Specification: ML-estimated elastic constant C11 of Pm-3m Mo$_{3}$N$_{4}$, 553 gigapascals

At room temperature, Mg$_{2}$P has an ML-estimated C_11 of 90 GPa.